Formula; Space group; Theory; Heat of formation [eV per atom]
IrAsSe; P213, no. 198; ML-r2SCAN+rVV10; -0.63
K2SrNpTe4; P2/m, no. 10; ML-r2SCAN+rVV10; -1.45